Estimates, from a fitted model

For each compound: ML-estimated average atomic volume [Å³]; ML-estimated Debye temperature [K]; ML-estimated shear modulus [GPa]; ML-estimated heat of formation [eV atom⁻¹]
InYbSb2 = 28, 185, 23, -0.60
Y2RbLiS4 = 24, 316, 30, -2.15
Ga4NdAs6BrO17 = 15.2, 323, 27, -1.90
CuCaN = 15.6, 409, 48, -0.63
RbZnWIO4 = 22, 194, 14, -1.97
FeZrAs = 15.5, 375, 80, -0.85
Ni16Pd7Y6 = 15.0, 326, 58, -0.49
Fe7KSe11 = 21, 206, 15, -0.46